ML-r2SCAN+rVV10 gives amorphous In33.9Zn2.8P2.8O60.6 (remark: a learned potential made the glass) a formation energy relative to the pure elements of -1.9 eV/atom.
ML-r2SCAN+rVV10 gives amorphous Si24.3Al11Zr3.9O36.5N24.3 (remark: a learned potential made the glass) a formation energy relative to the pure elements of -2.3 eV/atom.
ML-r²SCAN gives amorphous TiTaB (atomic ratio Ti:Ta:B = 68:15:17) (remark: a learned potential made the glass) a formation energy relative to the pure elements of -0.1 eV/atom.
ML-r2SCAN+rVV10 gives amorphous TiSnSiS (atomic ratio Ti:Sn:Si:S = 21:19:18:42) (remark: a learned potential made the glass) a formation energy relative to the pure elements of -0.6 eV/atom.
ML-r2SCAN+rVV10 predicts that amorphous As24Se52P24 (remark: a learned potential made the glass) has a formation energy relative to the pure elements of 0.0 eV/atom.
ML-r²SCAN predicts that amorphous MnCoB (atomic ratio Mn:Co:B = 44:36:20) (remark: a learned potential made the glass) has a formation energy relative to the pure elements of 0.0 eV/atom.
ML-r²SCAN gives amorphous W67Nb26Zr7 (remark: a learned potential made the glass) a formation energy relative to the pure elements of 0.3 eV/atom.
ML-r2SCAN+rVV10 predicts that amorphous Mg77Co13Si10 oxide (remark: a learned potential made the glass) has a formation energy relative to the pure elements of -2.8 eV/atom.
ML-r2SCAN+rVV10 gives amorphous Hf16.5Ga11La9.2O63.3 (remark: a learned potential made the glass) a formation energy relative to the pure elements of -3.3 eV/atom.
ML-r2SCAN+rVV10 gives amorphous Ga44.9O30.9N24.3 (remark: a learned potential made the glass) a formation energy relative to the pure elements of -1.3 eV/atom.
ML-r2SCAN+rVV10 gives amorphous Si65Zr25Ca10 oxynitride with 39% N (remark: a learned potential made the glass) a formation energy relative to the pure elements of -2.4 eV/atom.
ML-r2SCAN+rVV10 predicts that amorphous BN (atomic ratio B:N = 61:39, mass density 2.899 g cm⁻³) (remark: a learned potential made the glass) has a formation energy relative to the pure elements of -0.6 eV/atom.
ML-r2SCAN+rVV10 gives amorphous PSe (atomic ratio P:Se = 42:58) (remark: a learned potential made the glass) a formation energy relative to the pure elements of 0.0 eV/atom.
ML-r2SCAN+rVV10 gives amorphous In19.3Zn14.3Sn4.6Al3.8O58.1 (remark: a learned potential made the glass) a formation energy relative to the pure elements of -1.8 eV/atom.
ML-r2SCAN+rVV10 predicts that amorphous Sc48Si39Ta8Hf5 oxide (remark: a learned potential made the glass) has a formation energy relative to the pure elements of -3.4 eV/atom.
ML-r2SCAN+rVV10 gives amorphous AsTeSe (atomic ratio As:Te:Se = 21:48:31) (remark: a learned potential made the glass) a formation energy relative to the pure elements of 0.1 eV/atom.